These notes report only estimates from a machine-learned model of what the named methods would give, not calculations or measurements. Some random noise has been added.

For reference, the ML-estimated r2SCAN energy of segregation (dopant at the optimal interface site minus dopant in the semiconductor) for an interstitial Mo atom located at the SiGe(001)/Pd3P boundary (remark: an idealized interface) is -2.7 eV.
For V2C on Si(001) with an extra Cr atom between lattice sites at the interface (remark: an idealized interface), the interfacial segregation energy expected from ML-estimated r2SCAN is -2.5 eV.
Estimated dopant segregation energy for Ru2Si on Ge(110) with Mg at a site normally held by Ge at the interface (remark: an idealized interface) (ML-estimated r2SCAN): about -1.4 eV.
The table lists the ML-estimated r2SCAN best-site segregation energy (interface minus semiconductor interior) for the Lu/Si(001) interface with the Fe interstitial (remark: an idealized interface) as -2.6 eV.
ML-estimated r2SCAN | a single Ag interstitial placed at the Ta2Si (CuAl2 type)-on-Si(001) interface (remark: an idealized interface) | segregation energy per dopant atom | -1.5 eV
Method: ML-estimated r2SCAN; property: segregation energy (best interface site versus semiconductor bulk, negative values favour pile-up); structure: a substitutional As atom at the plane of contact between ErBi and Si(110) (remark: an idealized interface); value: -1.4 eV.
Q: What is the ML-estimated r2SCAN bulk-to-interface segregation energy for one Te atom in place of a host Ge atom at the boundary between Ge(111) and a film of Ni2Si (remark: an idealized interface)? A: -1.78 eV.
The predicted segregation energy for a single Li interstitial at the amorphous Hf0.6Mg0.4O1.6/Si(001) interface (remark: an idealized interface; a learned potential made the glass), using ML-estimated r2SCAN, is -2.0 eV.
The ML-estimated r2SCAN data give the bulk-to-interface segregation energy for an extra vanadium atom between lattice sites at the buried interface of CoAl-covered Si(001) (remark: an idealized interface) as about -2.0 eV.
Within ML-estimated r2SCAN, the bulk-to-interface segregation energy for the Se_Si substitutional defect at the interface of ScPd2Ga (relaxed from COD 1523491) on Si(001) (remark: an idealized interface) comes to about -1.3 eV.
For reference, the ML-estimated r2SCAN segregation energy per dopant atom for a single Co interstitial at the TiNi2Ga/SiGe(001) interface (remark: an idealized interface) is -1.9 eV.
For the Sc interstitial at the HfGe/Si(001) interface (remark: an idealized interface), we find the ML-estimated r2SCAN interface segregation energy (referenced to the dopant inside the semiconductor, negative if the best interface site attracts it) to be -3.4 eV.
With ML-estimated r2SCAN, the segregation energy per dopant atom for the PdSn3 (relaxed from COD 1536193)/Si(110) heterointerface hosting the Pd interstitial (remark: an idealized interface) is about -1.9 eV.
ML-estimated r2SCAN | an extra S atom between lattice sites at the junction of Os and Si(001) (remark: an idealized interface) | best-site segregation energy | -1.87 eV
For substitutional S on the Ge site at the ScPd3 (relaxed from COD 1523568)/Ge(111) interface (remark: an idealized interface), the interface segregation energy at the ML-estimated r2SCAN level of theory is -1.95 eV.
